Crystal	Symmetry	System	Functional	Remark	Result
GaAl2N3	Amm2	(131) surface, from the bulk band edges	ML-DFT-r2SCAN	-	ionisation energy 6.14 eV
Zn(0001) on top of Pb-terminated PbTiO3(100) (tetragonal perovskite type)	-	-	ML-r2SCAN+rVV10	this method failed a lab check	separation work 0.58 J/m^2
amorphous 34.3La2O3-57.1SiO2-8.6Y2O3 (mol%)	-	-	ML-DFT-r2SCAN	a learned potential made the glass	estimated energy gap including band tails 4.47 eV
KBr(100)/SrCaSi(100) junction	-	-	ML-r2SCAN+rVV10	this method failed a lab check	ideal work of separation (W_sep) 0.39 J/m^2
SnCrBa3KSe10	C2/c, monoclinic	-	ML-r2SCAN+rVV10	-	electron effective mass m* 1.66 m_e
In0.4375Ga0.5625P0.1875Sb0.8125/InAs on AlAs0.125Sb0.875(001)	-	-	ML-HSE06 with spin–orbit coupling	this method failed a lab check	conduction band step from In0.4375Ga0.5625P0.1875Sb0.8125 to InAs -0.66 eV
PbIrAgLi2IBr13	P2/m, monoclinic	-	ML-DFT-HSE06	-	estimated E_gap 0.59 eV
SnBeP2	I-42d, tetragonal	Pr_Sn, Δμ at the growth limit of lowest defect ΔHf	ML-r2SCAN with HSE06 band edges	further charges may be stable	defect formation energy with EF halfway between the VBM and CBM 2.51 eV
AgCuIn2S4	I-4	-	ML-DFT-r2SCAN	-	shear elastic modulus 20.2 GPa
SrSnAs2O8	C2/c, monoclinic	-	ML-GW (G₀W₀@r2SCAN)	-	estimated E_gap 5.93 eV
YCs3Br6	P21/c, monoclinic	-	ML-G0W0 with spin-orbit coupling	-	estimated E_gap 7.28 eV
Bi2GaMn4Pt	P-6m2, hexagonal	-	ML-DFT-r2SCAN	-	bulk modulus B 68 GPa